{"formula": "Al10 Fe12 Ga2 Hf5 P1 Sr6", "sg": "No. 115", "case": "(001) slab", "xc": "ML-r2SCAN", "surface energy per unit area [J/m²]": 0.4}
{"formula": "Mn1 O24 P6 Sn2 Zr3", "sg": "No. 146", "xc": "ML-HSE06", "estimated energy gap [eV]": 4.6}
{"formula": "potassium lithium fluoride (KLiF2)", "sg": "No. 166", "case": "(11-26) slab", "xc": "ML-r2SCAN", "surface energy per unit area [J/m²]": 0.3}
{"formula": "Ge2Pd3Ru3", "sg": "P63/mmc", "xc": "ML-r2SCAN", "electron-phonon resistivity at 300 K [μΩ·cm]": 52}
{"formula": "In0.25Al0.75As0.125P0.875/Ge on Al0.8125Ga0.1875P(001)", "xc": "ML-HSE06 with spin–orbit coupling", "remark": "this method failed a lab check", "valence-band offset (In0.25Al0.75As0.125P0.875 minus Ge) [eV]": -1.5}
{"formula": "vanadium tantalum selenide (VTaSe5)", "sg": "No. 11", "xc": "ML-r2SCAN+rVV10", "estimated energy gap [eV]": 0.0}
{"formula": "bilayer TaRuSe4", "xc": "ML-r2SCAN+rVV10", "remark": "this method failed a lab check", "W_sep [J/m²]": 0.36}
{"formula": "molybdenum carbide (Mo4C3)", "sg": "No. 44", "case": "(100) slab", "xc": "ML-r2SCAN", "surface energy per unit area [J/m²]": 2.2}
{"formula": "indium gallium selenide (In5GaSe4)", "sg": "No. 87", "xc": "ML-r2SCAN", "bulk modulus B [GPa]": 40}
{"formula": "YGa2 deposited on AlP(110)", "xc": "ML-r2SCAN", "interface energy [J/m²]": 0.5}
{"formula": "rubidium copper mercury bromide (Rb2CuHgBr6)", "sg": "No. 14", "xc": "ML-r2SCAN+U", "estimated energy gap [eV]": 0.9}
{"formula": "amorphous Ga37Ag4Te37Se22", "xc": "ML-r2SCAN+rVV10", "remark": "a learned potential made the glass", "density [g/cm³]": 5.3}
{"formula": "I-42m Cu2ZnGeSe4(001) on top of Pm-3m BaSnO3(110), fit 2", "xc": "ML-r2SCAN+rVV10", "remark": "this method failed a lab check", "ideal work of separation [J/m²]": 0.7}
{"formula": "yttrium copper gold oxide (Y2CuAuO4)", "sg": "No. 187", "case": "300 K", "xc": "ML-r2SCAN", "lattice thermal conductivity κ_pure of isotopically pure material [W/m-K]": 12}
{"formula": "P2Si4O11", "sg": "P1", "xc": "ML-r2SCAN+U", "bulk modulus B [GPa]": 26}
{"formula": "cesium europium manganese oxide (Cs3Eu3Mn8O23)", "sg": "No. 166", "xc": "ML-HSE06", "estimated energy gap [eV]": 0.2}